Properties predicted by machine learning for possibly hypothetical materials (not calculations)

Formula	Space group	Case	Theory	Electron work function [eV]
MnTi2N3	I4/mmm	(110) surface	ML-r²SCAN	3.21
(001)-oriented Co1 Rh2 surface	P21/m	-	ML-r²SCAN	4.82